TiSi(001) (Pnma) grown on BaTe(100) (Fm-3m) / ML-r²SCAN+rVV10 (remark: this method failed a lab check) / work of separation (WoS): 0.8 J m⁻²
MgAl2O4(100) (Fd-3m) grown on Zr3GeO8(001) (I-42m) / ML-r²SCAN+rVV10 (remark: this method failed a lab check) / work of separation (WoS): 3.3 J m⁻²
Sb2S3(100) (Pnma) grown on MgSiAs2(100) (I-42d) / ML-r²SCAN+rVV10 (remark: this method failed a lab check) / work of separation (WoS): 0.6 J m⁻²
RbAu(110) (Pm-3m) grown on GaP(110) (F-43m) / ML-r²SCAN+rVV10 (remark: this method failed a lab check) / work of separation (WoS): 0.7 J m⁻²
R-3m Ge4As2Te7(0001) on 6H SiC(0001)A, fit 2 / ML-r²SCAN+rVV10 (remark: this method failed a lab check) / work of separation (WoS): 1.8 J m⁻²
Pb3O4(110) (Pbam) grown on Al2O3(100) (C2/m) / ML-r²SCAN+rVV10 (remark: this method failed a lab check) / work of separation (WoS): 0.5 J m⁻²
Ar(110) (Fm-3m) grown on CuBS2(110) (I-42d) / ML-r²SCAN+rVV10 (remark: this method failed a lab check) / work of separation (WoS): 0.1 J m⁻²
Fm-3m ErSb(100) on Cmcm Ta3N5(110) / ML-r²SCAN+rVV10 (remark: this method failed a lab check) / work of separation (WoS): 1.0 J m⁻²